Formula, Space group, System, Functional, Remark, Result
P63/mmc NiAs(10-10) on R3m GeTe(11-20), -, -, ML-r2SCAN+rVV10 with HSE06 band edges, this method failed a lab check, n-type SBH 0.70 eV
KLaO2(0001)/Ba3As14(010) heterostructure, -, -, ML-r2SCAN+rVV10 with HSE06 band edges, -, valence band offset ΔEv (positive if lower in the substrate) 0.44 eV
MgFeO2, P21/c, -, ML-r2SCAN+U, -, formation enthalpy -2.22 eV per atom
"Cd3Os in contact with amorphous HfO2, interfacial oxygen 2 nm⁻²", -, -, ML-r²SCAN, a learned potential made the glass; this method failed a lab check, "effective gate work function φm,eff 4.36 eV"
Ca2Pt3O8(0001)/WSe2(0001) heterostructure, -, -, ML-r2SCAN+rVV10 with HSE06 band edges, -, valence band offset ΔEv (positive if lower in the substrate) -0.09 eV
Cs2TiMo3O12, P1, (100) surface, ML-r²SCAN, -, surface energy 0.22 J/m^2
monoclinic CoSrO4, C2, -, ML-HSE, -, predicted band gap Eg 2.18 eV
a-AlZnTeOx (Al:Zn:Te = 36:33:31), -, -, ML-r2SCAN with HSE06's shift, a learned potential made the glass; this method failed a lab check, predicted Tauc gap 3.91 eV
tetragonal ZnNi6Ta (112), P4/mmm, -, ML-r²SCAN, -, work function Φ 4.91 eV
rhombohedral RhCo2Sc4, R-3m, -, ML-r²SCAN, -, bulk modulus K 91 GPa
monoclinic MoTmO4F, C2/m, -, ML-r²SCAN, 4f levels left out, predicted band gap Eg 4.13 eV
triclinic SnHf2C (11-1), P-1, -, ML-r²SCAN, -, surface energy 1.60 J/m^2